Estimates for ideal, clean interfaces

Compound	Functional	Remark	Work of separation [J/m²]
inverse perovskite Ti₃AlN(110)/face-centered cubic Al(100) junction	estimated r²SCAN+rVV10	-	3.71
Ag(001) on AlF3(11−20) (rhombohedral trifluoride structure)	estimated r²SCAN+rVV10	this method failed a lab check: a work of adhesion's change between two substrates	0.31
tetragonal WSi₂(110)/cubic Ir(111) junction	estimated r²SCAN+rVV10	-	5.45
orthorhombic ScAlN₂(100) [wurtzite (11-20)]/orthorhombic AgCu₂PS₄(010) junction	estimated r²SCAN+rVV10	-	1.13
monoclinic Ni₃Sn₄(001)/cubic CrN(100) junction	estimated r²SCAN+rVV10	this method failed a lab check: work of separation	1.75
trigonal Co₂AlSi₂(0001)/rhombohedral TlSbTe₂(0001) junction	estimated r²SCAN+rVV10	this method failed a lab check: work of separation	0.47
tetragonal AgGaSe₂(101)/orthorhombic Rh₂S₃(100) junction	estimated r²SCAN+rVV10	-	0.64
P-6m2 WN(0001) on Pnma TcP3(100)	estimated r²SCAN+rVV10	this method failed a lab check: work of separation	4.22
monoclinic TiO(001)/cubic BP(110) junction	estimated r²SCAN+rVV10	this method failed a lab check: work of separation	2.36
P63/mmc Ti2GaC(0001) on Fm-3m CdF2(110)	estimated r²SCAN+rVV10	this method failed a lab check: work of separation	3.86
rutile-type IrO₂(100)/bixbyite Gd₂O₃(110) junction	estimated r²SCAN+rVV10	this method failed a lab check: work of separation	2.56
CuPd(110) on K-terminated KMgF₃(001)	estimated r²SCAN+rVV10	this method failed a lab check: a work of adhesion's change between two substrates	0.38